Estimated by a model fitted to DFT

estimated HSE06 hybrid DFT predicts that Fe on Hf's site next to Y on Hf's site in HfO2 (Pca21) has a pair binding energy for Fe(Hf)¹⁺ + Y(Hf)¹⁻ ⇌ (Fe(Hf)–Y(Hf))⁰ (positive if bound) of 0.33 eV. ML-HSE06 hybrid DFT predicts that the (P(Si)–Cr(Si)) defect complex in 3C-silicon carbide (F4̄3m, no. 216) has a pair binding energy for Cr(Si)⁰ + P(Si)¹⁺ ⇌ (Cr(Si)–P(Si))¹⁺ (positive if bound) of 0.09 eV. estimated HSE06 hybrid DFT gives N on S's site next to Na on Mo's site in 2H-MoS2 (P63/mmc) a pair binding energy for N(S)¹⁻ + Na(Mo)²⁻ ⇌ (N(S)–Na(Mo))³⁻ (positive if bound) of -0.06 eV. surrogate HSE06 hybrid DFT gives the (Zrᵢ–Cᵢ) defect complex in monoclinic zirconia (P2₁/c, no. 14) a pair binding energy for Cᵢ⁴⁺ + Zrᵢ³⁺ ⇌ (Cᵢ–Zrᵢ)⁷⁺ (positive if bound) of -1.73 eV. ML-predicted HSE06 hybrid DFT predicts that the (N(Si)–Co(Si)) defect complex in silicon has a pair binding energy for Co(Si)¹⁻ + N(Si)⁰ ⇌ (Co(Si)–N(Si))¹⁻ (positive if bound) of 1.32 eV. ML-predicted HSE06 hybrid DFT gives C on Ge's site next to interstitial Fe in diamond-cubic Ge (Fd-3m) a pair binding energy for n-type limit, E_F = E_c (positive if bound) of 0.11 eV. surrogate HSE06 hybrid DFT gives K on Si's site next to interstitial Li in beta-Si3N4 (P63/m) a pair binding energy for K(Si)²⁻ + Liᵢ¹⁺ ⇌ (K(Si)–Liᵢ)¹⁻ (positive if bound) of 2.14 eV. ML-predicted HSE06 hybrid DFT predicts that Be on Zr's site next to interstitial O in HfZrO4 (Pc) (an ordered alloy) has a pair binding energy for Be(Zr)⁰ + Oᵢ⁰ ⇌ (Be(Zr)–Oᵢ)⁰ (positive if bound) of 1.99 eV. surrogate HSE06 hybrid DFT gives Hf on Ga's site next to Hf on Ga's site in wurtzite GaN (P63mc) a pair binding energy for neutral defects (positive if bound) of -0.17 eV. ML-HSE06 hybrid DFT predicts that the (Se(O)–N(O)) defect complex in low quartz (silica) has a pair binding energy for N(O)⁰ + Se(O)¹⁺ ⇌ (N(O)–Se(O))¹⁺ (positive if bound) of 1.76 eV. ML-predicted HSE06 hybrid DFT gives the (P(O)–Nb(Sn)) defect complex in rutile tin dioxide a pair binding energy for Nb(Sn)¹⁺ + P(O)¹⁺ ⇌ (Nb(Sn)–P(O))²⁺ (positive if bound) of 0.1 eV. surrogate HSE06 hybrid DFT gives the (Li(Ga)–In(Ga)) defect complex in β-gallium oxide (C2/m, no. 12) a pair binding energy for In(Ga)⁰ + Li(Ga)¹⁺ ⇌ (In(Ga)–Li(Ga))¹⁺ (positive if bound) of 0.09 eV. ML-HSE06 hybrid DFT predicts that the (Te(O)–Cd(Ga)) defect complex in IGZO (P2/m, no. 10) (ordered alloy phase) has a pair binding energy for Cd(Ga)⁰ + Te(O)³⁺ ⇌ (Cd(Ga)–Te(O))³⁺ (positive if bound) of 2.13 eV. ML-HSE06 hybrid DFT gives the (Nᵢ–P(Al)) defect complex in θ-alumina (C2/m, no. 12) a pair binding energy for P(Al)²⁺ + Nᵢ⁰ ⇌ (P(Al)–Nᵢ)²⁺ (positive if bound) of 0.29 eV. estimated HSE06 hybrid DFT predicts that the (Ta(Ga)–P(Ga)) defect complex in gallium antimonide has a pair binding energy for E_F = E_v + E_g/2 (positive if bound) of 0.09 eV. ML-predicted HSE06 hybrid DFT predicts that Mg on C's site next to Ti on C's site in C (Fd-3m) has a pair binding energy for Mg(C)⁰ + Ti(C)⁰ ⇌ (Mg(C)–Ti(C))⁰ (positive if bound) of 4.54 eV. surrogate HSE06 hybrid DFT predicts that the (V(O)–Fe(In)) defect complex in cubic indium oxide has a pair binding energy for Fe(In)⁰ + V(O)²⁺ ⇌ (Fe(In)–V(O))²⁺ (positive if bound) of 0.23 eV. ML-predicted HSE06 hybrid DFT gives the (Beᵢ–Zn(Si)) defect complex in disilicon dinitride oxide (Cmc2₁, no. 36) a pair binding energy for Zn(Si)²⁻ + Beᵢ²⁺ ⇌ (Zn(Si)–Beᵢ)⁰ (positive if bound) of 3.61 eV. ML-estimated HSE06 hybrid DFT gives the (Beᵢ–F(O)) defect complex in argutite (germanium dioxide) a pair binding energy for F(O)¹⁺ + Beᵢ²⁺ + 2 e⁻ ⇌ (F(O)–Beᵢ)¹⁺ (positive if bound) of 0.19 eV. ML-estimated HSE06 hybrid DFT gives Ca on W's site next to Ge on W's site in 2H-WS2 (P63/mmc) a pair binding energy for neutral defects (positive if bound) of 0.76 eV. ML-HSE06 hybrid DFT predicts that As on Ga's site next to interstitial Ni in zinc-blende GaAs (F-43m) has a pair binding energy for As(Ga)²⁺ + Niᵢ⁰ ⇌ (As(Ga)–Niᵢ)²⁺ (positive if bound) of 0.16 eV.